According to ML-r²SCAN, Ru and Ti on each other's sites in TiRu2 [I4/mmm] (charge: 0) has a site-exchange energy for two neighboring atoms of 0.75 eV. According to ML-r²SCAN, a pair of Bi_Nb and Nb_Bi antisite defects in Bi3NbCl7 [P-1] (charge: 0) has a site-exchange energy for two neighboring atoms of 2.06 eV. At the ML-r²SCAN level, a pair of In_Sn and Sn_In antisite defects in Zr10In3Sn3 [P-62m] (charge: 0) shows a site-exchange energy for two neighboring atoms of 0.56 eV. At the ML-r²SCAN level, Mo and N on each other's sites in TaAlMo3N7 [P21/m] (charge: 0) shows a site-exchange energy for two neighboring atoms of 8.67 eV. At the ML-r²SCAN level, a pair of Sc_Mg and Mg_Sc antisite defects in Ag2MgScF7 [Imma] (charge: 0) shows a site-exchange energy for two neighboring atoms of 0.39 eV. At the ML-r²SCAN level, a pair of In_Ba and Ba_In antisite defects in BaAu9In2 [R-3m] (charge: 0) shows a site-exchange energy for two neighboring atoms of 0.52 eV. According to ML-r²SCAN, a pair of Fe_Mn and Mn_Fe antisite defects in Mn7Al8Fe14Ag6 [Imm2] (charge: 0) has a site-exchange energy for two neighboring atoms of -0.14 eV. According to ML-r²SCAN, a pair of Mn_Pd and Pd_Mn antisite defects in MnPdP [P-62m] (charge: 0) has a site-exchange energy for two neighboring atoms of 0.50 eV. At the ML-r²SCAN level, the V–Ta exchange defect in Na4TaV3O12 [R3] (charge: 0) shows a site-exchange energy for two neighboring atoms of 0.71 eV. According to ML-r²SCAN, Bi and La on each other's sites in LaBiN4 [C2/c] (charge: 0) has a site-exchange energy for two neighboring atoms of 1.49 eV. According to ML-r²SCAN, a pair of Ge_Ti and Ti_Ge antisite defects in TiCoGe2 [Pbam] (charge: 0) has a site-exchange energy for two neighboring atoms of 2.41 eV. At the ML-r²SCAN level, a pair of B_Fe and Fe_B antisite defects in NbFe2B [P21/c] (charge: 0) shows a site-exchange energy for two neighboring atoms of 2.86 eV. At the ML-r²SCAN level, a pair of Mn_S and S_Mn antisite defects in Mn3V2Rh15S7 [I4mm] (charge: 0) shows a site-exchange energy for two neighboring atoms of 1.54 eV. At the ML-r²SCAN level, a pair of Sr_Zn and Zn_Sr antisite defects in SrRhZnGe2 [I-4m2] (charge: 0) shows a site-exchange energy for two neighboring atoms of 2.98 eV. At the ML-r²SCAN level, a pair of Ge_Cd and Cd_Ge antisite defects in BaCdGe [P63/mmc] (charge: 0) shows a site-exchange energy for two neighboring atoms of 0.78 eV. According to ML-r²SCAN, a pair of Sc_Gd and Gd_Sc antisite defects in GdScO3 [P21] (charge: 0) has a site-exchange energy for two neighboring atoms of 0.75 eV. According to ML-r²SCAN, a pair of Ag_Cu and Cu_Ag antisite defects in Ag3Cu4O8 [C2/m] (charge: 0) has a site-exchange energy for two neighboring atoms of 0.35 eV. At the ML-r²SCAN level, a pair of Cu_Si and Si_Cu antisite defects in ZrCuSi [Pnma] (charge: 0) shows a site-exchange energy for two neighboring atoms of 1.46 eV. According to ML-r²SCAN, a pair of Pt_Ga and Ga_Pt antisite defects in LaPdPtGa [P-6m2] (charge: 0) has a site-exchange energy for two neighboring atoms of 1.04 eV. At the ML-r²SCAN level, a pair of Rh_Zr and Zr_Rh antisite defects in Mg2ZrInNiRh2 [Fmm2] (charge: 0) shows a site-exchange energy for two neighboring atoms of 2.04 eV. According to ML-r²SCAN, Lu and Sc on each other's sites in LuSc2TcC4 [Immm] (charge: 0) has a site-exchange energy for two neighboring atoms of 0.12 eV. At the ML-r²SCAN level, a pair of Rh_Sn and Sn_Rh antisite defects in RhSn3P4 [P21/m] (charge: 0) shows a site-exchange energy for two neighboring atoms of 1.96 eV. According to ML-r2SCAN+rVV10, Cu and Ge on each other's sites in Cu2GeTe3 [Imm2] (charge: 0) has a site-exchange energy for two neighboring atoms of 0.92 eV. At the ML-r2SCAN+rVV10 level, a pair of Pb_La and La_Pb antisite defects in La2PbAt2 [P-3m1] (charge: 0) shows a site-exchange energy for two neighboring atoms of 3.09 eV.